Learned estimates of DFT results.

With ML-r2SCAN, we obtain for Ti10CoAs5 (space group I422) an intrinsic resistivity at 300 K of 103 μΩ cm.
With ML-r2SCAN, quasi-harmonic to first order, we obtain for SrY2C16 (space group Cmmm, orthorhombic) an αV/3 at 300 K (r2SCAN) of 7.0 ppm/K.
Calculations on the (001) facet of Ni2Sb3As9Ir6Ru (space group P-1, triclinic) with ML-r2SCAN yield a work function of 4.92 eV.
Calculations on Ta9Mn3As4Rh10 (space group P-1, triclinic) with ML-r2SCAN, quasi-harmonic to first order yield an αV/3 at 300 K (r2SCAN) of 7.5 ppm/K.
With ML-r2SCAN, we obtain for CuAlZrS4 (space group Imma) (at 300 K) a κL (isotopically pure) of 3.7 W/mK.
With ML-r2SCAN and r2SCAN+rVV10, we obtain for MgTl6PtI10 (space group I-4, tetragonal) a high-frequency dielectric constant ε∞ of 5.86.
With ML-r2SCAN, we obtain for neutral V_{B} in Sr3B2O6 (space group I4/mmm, tetragonal) (at the B-rich extreme) a ΔEf of 9.04 eV.
With ML-r2SCAN with HSE06 band edges, we obtain for Y_{i} in Y3Au3As4 (space group I-43d, cubic) (remark: further charges may be stable) a (0/+) defect level above the top of the valence band of 1.12 eV.